Machine-learning estimates, not calculations

compound; theory; remark; work of separation [J/m²]
film of RuAl(111) on SrPd2(111); ML-estimated r²SCAN+rVV10; -; 2.59
film of TiO2(100) [P42/mnm] on BiAlO3(11-20); ML-estimated r²SCAN+rVV10; -; 2.27
film of Ti3SiC2(0001) on HoHg(100); ML-estimated r²SCAN+rVV10; -; 3.59
film of Ho(10-10) on Fe4N(110); ML-estimated r²SCAN+rVV10; -; 3.46
film of Sb(0001) on NiSb(10-11); ML-estimated r²SCAN+rVV10; -; 1.2
film of Ba3SnO(100) on In(110); ML-estimated r²SCAN+rVV10; -; 1.27
film of MgCu2(100) on Nb3Ge(100); ML-estimated r²SCAN+rVV10; -; 3.54
film of Fe(110) on Sr2Nb2O7(010); ML-estimated r²SCAN+rVV10; this method failed a lab check: work of separation; 1.06
film of CoSi2(110) on LuRh2(100); ML-estimated r²SCAN+rVV10; -; 3.67
film of SnTe(100) on AgInSe2(101); ML-estimated r²SCAN+rVV10; -; 0.52
Pm-3m ThRh3(111) on Im-3m Na(110); ML-estimated r²SCAN+rVV10; -; 1.4
film of PdCu3(111) on LaGa2(0001); ML-estimated r²SCAN+rVV10; -; 3.04
film of YNi2(111) on PrH2(111); ML-estimated r²SCAN+rVV10; -; 1.96
film of PtSb(10-10) on Ti2O(01-11); ML-estimated r²SCAN+rVV10; -; 2.38
film of monoclinic MoO2(100) on Pt(100); ML-estimated r²SCAN+rVV10; -; 2.09
film of TmTl(100) on bcc W(110); ML-estimated r²SCAN+rVV10; -; 3.26
film of orthorhombic CsPbBr3(010) on Zn2PN3(100); ML-estimated r²SCAN+rVV10; -; 0.75
film of Zr(10-10) on Sb2TeSe2(0001); ML-estimated r²SCAN+rVV10; this method failed a lab check: work of separation; 2.7
film of Ru2B3(10-10) on AgAlO2(10-10); ML-estimated r²SCAN+rVV10; this method failed a lab check: work of separation; 2.59
C2/m TaAs2(10-1) on P63/mmc Ti3AlC2(0001); ML-estimated r²SCAN+rVV10; -; 3.37
Cmcm FeAl6(100) on P-3m1 SrMg2As2(10-11); ML-estimated r²SCAN+rVV10; this method failed a lab check: work of separation; 0.87
I4/mmm In(001) on Fd-3m Lu2Ti2O7(100); ML-estimated r²SCAN+rVV10; this method failed a lab check: work of separation; 0.72
film of Co3O4(100) on Ba2MgWO6(100); ML-estimated r²SCAN+rVV10; -; 2.41
film of YB2(10-10) on TaP(103); ML-estimated r²SCAN+rVV10; -; 3.62
film of SrPd5(10-10) on SrSn2As2(0001); ML-estimated r²SCAN+rVV10; -; 2.17
film of Ga2Te5(100) on Sr2NI(0001); ML-estimated r²SCAN+rVV10; -; 0.52
film of rhombohedral Ga2O3(01-12) on Rb3AuO(110); ML-estimated r²SCAN+rVV10; -; 0.97
film of Co2MnSi(111) on PaAs(100); ML-estimated r²SCAN+rVV10; -; 3.6
film of Mg2Sn(110) on RbSmSe2(10-14); ML-estimated r²SCAN+rVV10; -; 0.68
film of Ti2GaN(0001) on BaCu2S2(101); ML-estimated r²SCAN+rVV10; this method failed a lab check: work of separation; 3.08
film of CoGe2(111) on Si(100); ML-estimated r²SCAN+rVV10; this method failed a lab check: work of separation; 2.13
film of Pt2Si3(10-10) on LiBr(100); ML-estimated r²SCAN+rVV10; this method failed a lab check: work of separation; 0.36